Estimated by a model fitted to DFT

- PtS$_2$(0001) with an In$_4$Sn$_3$O$_{12}$(01$\bar{1}$) overlayer: ML-predicted r2SCAN+rVV10 work of separation 0.5 J m-2
- Ag$_2$ZnSnS$_4$(001) with a CdCN$_2$(01$\bar{1}$2) overlayer: ML-predicted r2SCAN+rVV10 work of separation 0.5 J m-2
- RuO$_2$(100) (rutile structure)–Ga(010) interface: ML-predicted r2SCAN+rVV10 (remark: this method has passed no lab check, and failed one on pairs that react) work of separation 2.5 J m-2
- Ni$_3$Se$_2$(10$\bar{1}$1) with a VN(100) overlayer: ML-predicted r2SCAN+rVV10 work of separation 1.2 J m-2
- P42/mnm IrO2(110) on I4/mmm MoSi2(001): ML-predicted r2SCAN+rVV10 work of separation 4 J m-2
- Li$_2$Se(111) with an InP(111)B overlayer: ML-predicted r2SCAN+rVV10 work of separation 0.7 J m-2
- NbAs(001) with a Nb$_2$Se(100) overlayer: ML-predicted r2SCAN+rVV10 work of separation 3 J m-2
- Hf(0001) on Y-ended YB2(0001) (aluminium diboride structure): ML-predicted r2SCAN+rVV10 (remark: this method has passed no lab check, and failed one on pairs that react) work of separation 2.6 J m-2
- I41/amd MoB(001) on R-3m AgScO2(01-12): ML-predicted r2SCAN+rVV10 (remark: this method failed a lab check: work of separation) work of separation 1.9 J m-2
- Re(10$\bar{1}$0) with a Zr$_3$Ge(100) overlayer: ML-predicted r2SCAN+rVV10 work of separation 4.3 J m-2
- BaMoO$_3$(100) with a NiAl(110) overlayer: ML-predicted r2SCAN+rVV10 work of separation 2 J m-2
- TbZn(110) with a Mo(110) overlayer: ML-predicted r2SCAN+rVV10 work of separation 3.5 J m-2
- P21/m MoTe2(001) on I4/mmm La2O2Te(103): ML-predicted r2SCAN+rVV10 (remark: this method failed a lab check: work of separation) work of separation 0.4 J m-2
- P4132 Ta3Al2C(100) on Fd-3m LaNi2(100): ML-predicted r2SCAN+rVV10 work of separation 3.9 J m-2
- HfMo$_2$(100) with an α-W(110) overlayer: ML-predicted r2SCAN+rVV10 work of separation 5.4 J m-2
- Pm-3m LaPd3(110) on P4/mmm TiAl(110): ML-predicted r2SCAN+rVV10 work of separation 3.6 J m-2
- Ar(110) with a trigonal SiO$_2$(10$\bar{1}$0) overlayer: ML-predicted r2SCAN+rVV10 work of separation 0.2 J m-2
- Fd-3m HfMo2(110) on Fm-3m Pd(110): ML-predicted r2SCAN+rVV10 work of separation 5.5 J m-2
- Ti-terminated Ti$_2$GaC(0001) (211 MAX structure)–CuZn(110) interface: ML-predicted r2SCAN+rVV10 (remark: this method has passed no lab check, and failed one on pairs that react) work of separation 4 J m-2
- NbIr$_3$(111) with a LiPd(10$\bar{1}$1) overlayer: ML-predicted r2SCAN+rVV10 work of separation 3.7 J m-2
- ZnSnAs$_2$(110) with an YPt$_3$(100) overlayer: ML-predicted r2SCAN+rVV10 (remark: this method failed a lab check: work of separation) work of separation 2.7 J m-2
- P6222 TaGe2(10-11) on Fm-3m K2Se(111): ML-predicted r2SCAN+rVV10 (remark: this method failed a lab check: work of separation) work of separation 0.5 J m-2
- AgCoO$_2$(10$\bar{1}$0) with a TiAlN$_2$(001) [rock salt (100)] overlayer: ML-predicted r2SCAN+rVV10 (remark: this method failed a lab check: work of separation) work of separation 2.4 J m-2
- Rb$_2$TeCl$_6$(100) with a VNi$_3$(001) overlayer: ML-predicted r2SCAN+rVV10 (remark: this method failed a lab check: work of separation) work of separation 0.5 J m-2